Neural-network predictions

[ML-r²SCAN] (Rb,Ta)O_x-inserted amorphous SiO2/HfO2 (inserted cations: 50% Rb, 50% Ta) (remark: a learned potential made the glass; this method failed a lab check; the HfO2 is largely crystalline): V_th shift = -1.183 V
[ML-r²SCAN] IrCuTeO6 (P-31c), neutral V_O, at the O-rich extreme: formation energy E_f = 2.28 eV
[ML-r²SCAN+rVV10] YbHf2Cu3Sb4 (Imma): estimated VBM–CBM gap = 0.00 eV
[ML-r²SCAN+rVV10 with HSE06 band edges] Fm-3m TiC(100) on F-43m SiC(110) (remark: this method failed a lab check): E_c − E_F at the interface = 0.54 eV